A fitted model's guesses for real and hypothetical materials.

When a crystalline Nb₃ScN₄/a-HfSiO₄ stack, with 2 interfacial O atoms per nm² is calculated with ML-r2SCAN (remark: a learned potential made the glass; this method failed a lab check), the effective work function is 4.74 eV.